Surrogate-model predictions

Mg(0001) on top of molybdenum disilicide-type MoSi$_2$(110) was studied in ML-estimated r2SCAN+rVV10 (remark: this method has passed no lab check, and failed one on pairs that react), where its work of separation equals 1.96 J/m².
Within ML-estimated r2SCAN+rVV10, Ni(111) on top of scheelite-type PbWO$_4$(001) (remark: this method failed a lab check: a work of adhesion's change between two substrates) is found to have a work of separation of 0.96 J/m².
Within ML-estimated r2SCAN+rVV10, an I4/mmm Ba$_2$ZrO$_4$(001)/P-3m1 MgI$_2$(0001) stack is found to have a work of separation of 0.23 J/m².
Within ML-estimated r2SCAN+rVV10, a P-3m1 ThCu$_2$P$_2$(0001)/P4/nmm LaCuOS(001) stack is found to have a work of separation of 1.39 J/m².
Within ML-estimated r2SCAN+rVV10, an I4$_1$/amd YSi$_2$(103)/Pm-3m SrHg(110) stack is found to have a work of separation of 1.38 J/m².
a Pm-3n Mo$_3$Ge(100)/F-43m BeSe(110) stack was studied in ML-estimated r2SCAN+rVV10 (remark: this method failed a lab check: work of separation), where its work of separation equals 1.27 J/m².
Nb(110) on top of C-terminated antiperovskite-type Ti$_3$AlC(001) was studied in ML-estimated r2SCAN+rVV10 (remark: this method has passed no lab check, and failed one on pairs that react), where its work of separation equals 3.89 J/m².
Within ML-estimated r2SCAN+rVV10, I-4 Zr3Te(101) on Cmcm LaRh(010) is found to have a work of separation of 1.84 J/m².
Within ML-estimated r2SCAN+rVV10, an I4/mcm Mo$_2$B(001)/P6$_3$/mmc Os(10-10) stack is found to have a work of separation of 6.32 J/m².
Within ML-estimated r2SCAN+rVV10, a P2$_1$3 RhSi(110)/Pnma La$_2$TiO$_5$(100) stack (remark: this method failed a lab check: work of separation) is found to have a work of separation of 1.61 J/m².
a P6$_3$/mmc V$_2$AlC(0001)/I-4 Ni$_3$P(101) stack was studied in ML-estimated r2SCAN+rVV10, where its work of separation equals 4.75 J/m².
an I4/mmm In(101)/I4/mmm NbPd$_3$(112) stack was studied in ML-estimated r2SCAN+rVV10, where its work of separation equals 2.57 J/m².
a Fm-3m NiSi$_2$(111)/P6$_3$/mmc Co(0001) stack was studied in ML-estimated r2SCAN+rVV10, where its work of separation equals 3.45 J/m².
Within ML-estimated r2SCAN+rVV10, I41/amd Mo2N(001) on Im-3m Cr(100) is found to have a work of separation of 4.6 J/m².
P63/mmc VP(10-10) on Pm-3n Mo3Si(100) was studied in ML-estimated r2SCAN+rVV10, where its work of separation equals 3.61 J/m².
Fm-3m CoO(100) on P42/mnm GeO2(110) was studied in ML-estimated r2SCAN+rVV10, where its work of separation equals 1.04 J/m².
Within ML-estimated r2SCAN+rVV10, P4/mbm Mo3B2(100) on I4/mcm Cr5B3(112) is found to have a work of separation of 5.63 J/m².
Within ML-estimated r2SCAN+rVV10, a Pnma NaMgF$_3$(001)/R-3c NdAlO$_3$(10-14) stack is found to have a work of separation of 2.16 J/m².
a P6$_3$/mmc VP(10-10)/Fm-3m TiC(100) stack was studied in ML-estimated r2SCAN+rVV10, where its work of separation equals 2.59 J/m².
a Pm-3m SrTiO$_3$(100)/P-4m2 InGaSb$_2$(001) [zincblende (100)] stack was studied in ML-estimated r2SCAN+rVV10, where its work of separation equals 0.82 J/m².
an I4/mmm TaNi$_2$(001)/I-42d CuGaSe$_2$(110) stack was studied in ML-estimated r2SCAN+rVV10 (remark: this method failed a lab check: work of separation), where its work of separation equals 2.26 J/m².
a P3$_1$21 Te(10-10)/P-3m1 Hf$_2$N$_2$S(0001) stack was studied in ML-estimated r2SCAN+rVV10, where its work of separation equals 0.43 J/m².
Within ML-estimated r2SCAN+rVV10, P21/m V2O5(001) on R-3m Ba2NF(0001) is found to have a work of separation of 1.13 J/m².
a R-3m LiPb(10-11)/Pm-3n Mo$_3$Si(110) stack was studied in ML-estimated r2SCAN+rVV10, where its work of separation equals 2.61 J/m².
Within ML-estimated r2SCAN+rVV10, a P6/mmm NdGa$_2$(0001)/P6$_3$/mmc SrIn$_2$P$_2$(0001) stack (remark: this method failed a lab check: work of separation) is found to have a work of separation of 2.67 J/m².
Within ML-estimated r2SCAN+rVV10, Ia-3 Ho2O3(100) on P63mc GaN(11-20) is found to have a work of separation of 1.29 J/m².
Within ML-estimated r2SCAN+rVV10, an Imma BaAg$_2$(011)/Im-3m Cs(110) stack is found to have a work of separation of 0.4 J/m².
a Pnma Cr$_3$C$_2$(001)/F-43m CuI(100) stack was studied in ML-estimated r2SCAN+rVV10 (remark: this method failed a lab check: work of separation), where its work of separation equals 1.14 J/m².
Co(0001) on top of α-MoB-type MoB(110) was studied in ML-estimated r2SCAN+rVV10 (remark: this method has passed no lab check, and failed one on pairs that react), where its work of separation equals 4.13 J/m².
an Imm2 Cu$_2$GeTe$_3$(121)/Cmcm Al$_2$TiO$_5$(010) stack was studied in ML-estimated r2SCAN+rVV10 (remark: this method failed a lab check: work of separation), where its work of separation equals 0.43 J/m².
Within ML-estimated r2SCAN+rVV10, a Cmcm VB(010)/P-62m Pd$_2$Si(10-10) stack is found to have a work of separation of 4.12 J/m².
Within ML-estimated r2SCAN+rVV10, a R-3m Bi(0001)/R-3m KBiS$_2$(10-14) stack (remark: this method failed a lab check: work of separation) is found to have a work of separation of 0.33 J/m².